Surrogate-model predictions

[ML-r2SCAN] SnO2 [P42/mnm], interstitial Pd diffusion, rutile, charge +3: migration barrier = 0.97 eV